A fitted model's guesses for possibly hypothetical materials (not calculations):

Ru(0001) on Y2O3(110) (bixbyite structure)
functional: ML-r²SCAN+rVV10 with HSE06 band edges
Φ_Bn: 2.41 eV